- C₆H₆AgClO₄ (Cmcm): ML-r2SCAN and r2SCAN+rVV10 refractive index n 1.74